{"compound": "amorphous SiO2/HfO2 with a mixed-oxide dipole layer (75% Ag, 25% Nd)", "method": "ML-DFT-r2SCAN", "remark": "a learned potential made the glass; this method failed a lab check; the HfO2 is largely crystalline", "Vt shift [V]": -0.89}
{"compound": "amorphous SiO2/HfO2 with an oxide layer of 75% La and 25% W", "method": "ML-DFT-r2SCAN", "remark": "a learned potential made the glass; this method failed a lab check; the HfO2 is largely crystalline", "Vt shift [V]": -0.50}
{"compound": "amorphous SiO2/HfO2 with a mixed-oxide dipole layer (50% Al, 50% Tc)", "method": "ML-DFT-r2SCAN", "remark": "a learned potential made the glass; this method failed a lab check; the HfO2 is largely crystalline", "Vt shift [V]": -0.04}
{"compound": "amorphous SiO2/HfO2 with an oxide layer of 75% Sr and 25% Sm", "method": "ML-DFT-r2SCAN", "remark": "a learned potential made the glass; this method failed a lab check; the HfO2 is largely crystalline", "Vt shift [V]": -1.03}
{"compound": "amorphous SiO2/HfO2 with a mixed-oxide dipole layer (50% In, 50% P)", "method": "ML-DFT-r2SCAN", "remark": "a learned potential made the glass; this method failed a lab check; the HfO2 is largely crystalline", "Vt shift [V]": -0.26}
{"compound": "amorphous SiO2/HfO2 with an oxide layer of 75% Ce and 25% Mo", "method": "ML-DFT-r2SCAN", "remark": "a learned potential made the glass; this method failed a lab check; the HfO2 is largely crystalline", "Vt shift [V]": -0.47}
{"compound": "amorphous SiO2/HfO2 interface with 3.6×10¹⁴ cations per cm² (50% Rb, 50% Zr) added as an oxide layer", "method": "ML-DFT-r2SCAN", "remark": "a learned potential made the glass; this method failed a lab check; the HfO2 is largely crystalline", "Vt shift [V]": -1.15}
{"compound": "amorphous SiO2/HfO2 with a mixed-oxide dipole layer (50% Nb, 50% Ti)", "method": "ML-DFT-r2SCAN", "remark": "a learned potential made the glass; this method failed a lab check; the HfO2 is largely crystalline", "Vt shift [V]": -0.16}
{"compound": "amorphous SiO2/HfO2 with a mixed-oxide dipole layer (75% B, 25% Gd)", "method": "ML-DFT-r2SCAN", "remark": "a learned potential made the glass; this method failed a lab check; the HfO2 is largely crystalline", "Vt shift [V]": -0.26}
{"compound": "amorphous SiO2/HfO2 with a dipole layer of Yb oxide", "method": "ML-DFT-r2SCAN", "remark": "a learned potential made the glass; this method failed a lab check; the HfO2 is largely crystalline", "Vt shift [V]": -0.25}
{"compound": "amorphous SiO2/HfO2 with an oxide layer of 50% Dy and 50% Rb", "method": "ML-DFT-r2SCAN", "remark": "a learned potential made the glass; this method failed a lab check; the HfO2 is largely crystalline", "Vt shift [V]": -1.20}
{"compound": "amorphous SiO2/HfO2 with a mixed-oxide dipole layer (50% Mo, 50% Ca)", "method": "ML-DFT-r2SCAN", "remark": "a learned potential made the glass; this method failed a lab check; the HfO2 is largely crystalline", "Vt shift [V]": -0.52}
{"compound": "amorphous SiO2/HfO2 with an oxide layer of 75% Po and 25% Pa", "method": "ML-DFT-r2SCAN", "remark": "a learned potential made the glass; this method failed a lab check; the HfO2 is largely crystalline", "Vt shift [V]": -0.83}
{"compound": "amorphous SiO2/HfO2 with a mixed-oxide dipole layer (50% Ba, 50% Ca)", "method": "ML-DFT-r2SCAN", "remark": "a learned potential made the glass; this method failed a lab check; the HfO2 is largely crystalline", "Vt shift [V]": -1.18}
{"compound": "amorphous SiO2/HfO2 with a mixed-oxide dipole layer (50% Nb, 50% Ta)", "method": "ML-DFT-r2SCAN", "remark": "a learned potential made the glass; this method failed a lab check; the HfO2 is largely crystalline", "Vt shift [V]": -0.22}
{"compound": "amorphous SiO2/HfO2 with a mixed-oxide dipole layer (75% Sr, 25% Zr)", "method": "ML-DFT-r2SCAN", "remark": "a learned potential made the glass; this method failed a lab check; the HfO2 is largely crystalline", "Vt shift [V]": -0.95}
{"compound": "amorphous SiO2/HfO2 with an oxide layer of 75% Li and 25% W", "method": "ML-DFT-r2SCAN", "remark": "a learned potential made the glass; this method failed a lab check; the HfO2 is largely crystalline", "Vt shift [V]": -0.80}
{"compound": "amorphous SiO2/HfO2 with a mixed-oxide dipole layer (75% Sc, 25% Sr)", "method": "ML-DFT-r2SCAN", "remark": "a learned potential made the glass; this method failed a lab check; the HfO2 is largely crystalline", "Vt shift [V]": -0.45}
{"compound": "amorphous SiO2/HfO2 with a mixed-oxide dipole layer (50% B, 50% P)", "method": "ML-DFT-r2SCAN", "remark": "a learned potential made the glass; this method failed a lab check; the HfO2 is largely crystalline", "Vt shift [V]": -0.36}
{"compound": "amorphous SiO2/HfO2 gate stack with 10.9×10¹⁴ cations/cm² in its AgO_x dipole layer", "method": "ML-DFT-r2SCAN", "remark": "a learned potential made the glass; this method failed a lab check; the HfO2 is largely crystalline", "Vt shift [V]": -0.95}
{"compound": "amorphous SiO2/HfO2 with an oxide layer of 50% Ga and 50% Ho, at 10.9×10¹⁴ cations/cm²", "method": "ML-DFT-r2SCAN", "remark": "a learned potential made the glass; this method failed a lab check; the HfO2 is largely crystalline", "Vt shift [V]": -0.15}
{"compound": "amorphous SiO2/HfO2 with a mixed-oxide dipole layer (75% Th, 25% Tl)", "method": "ML-DFT-r2SCAN", "remark": "a learned potential made the glass; this method failed a lab check; the HfO2 is largely crystalline", "Vt shift [V]": -0.56}
{"compound": "amorphous SiO2/HfO2 with a mixed-oxide dipole layer (75% Te, 25% Li)", "method": "ML-DFT-r2SCAN", "remark": "a learned potential made the glass; this method failed a lab check; the HfO2 is largely crystalline", "Vt shift [V]": -0.97}
{"compound": "amorphous SiO2/HfO2 with a mixed-oxide dipole layer (50% Ag, 50% Ba)", "method": "ML-DFT-r2SCAN", "remark": "a learned potential made the glass; this method failed a lab check; the HfO2 is largely crystalline", "Vt shift [V]": -1.22}
{"compound": "amorphous SiO2/HfO2 with a mixed-oxide dipole layer (75% Zr, 25% Dy)", "method": "ML-DFT-r2SCAN", "remark": "a learned potential made the glass; this method failed a lab check; the HfO2 is largely crystalline", "Vt shift [V]": -0.16}
{"compound": "amorphous SiO2/HfO2 with an oxide layer of 50% Ce and 50% Tm", "method": "ML-DFT-r2SCAN", "remark": "a learned potential made the glass; this method failed a lab check; the HfO2 is largely crystalline", "Vt shift [V]": -0.38}
{"compound": "amorphous SiO2/HfO2 with a mixed-oxide dipole layer (50% Ba, 50% Li)", "method": "ML-DFT-r2SCAN", "remark": "a learned potential made the glass; this method failed a lab check; the HfO2 is largely crystalline", "Vt shift [V]": -1.20}
{"compound": "amorphous SiO2/HfO2 with an oxide layer of Bi, at 3.6×10¹⁴ cations/cm²", "method": "ML-DFT-r2SCAN", "remark": "a learned potential made the glass; this method failed a lab check; the HfO2 is largely crystalline", "Vt shift [V]": -0.72}
{"compound": "amorphous SiO2/HfO2 with a mixed-oxide dipole layer (75% Ta, 25% Dy)", "method": "ML-DFT-r2SCAN", "remark": "a learned potential made the glass; this method failed a lab check; the HfO2 is largely crystalline", "Vt shift [V]": -0.15}
{"compound": "amorphous SiO2/HfO2 with a mixed-oxide dipole layer (75% Ti, 25% La)", "method": "ML-DFT-r2SCAN", "remark": "a learned potential made the glass; this method failed a lab check; the HfO2 is largely crystalline", "Vt shift [V]": -0.22}
{"compound": "amorphous SiO2/HfO2 with an oxide layer of 50% Eu and 50% W", "method": "ML-DFT-r2SCAN", "remark": "a learned potential made the glass; this method failed a lab check; the HfO2 is largely crystalline", "Vt shift [V]": -0.29}
{"compound": "amorphous SiO2/HfO2 with a mixed-oxide dipole layer (75% B, 25% Sc)", "method": "ML-DFT-r2SCAN", "remark": "a learned potential made the glass; this method failed a lab check; the HfO2 is largely crystalline", "Vt shift [V]": -0.19}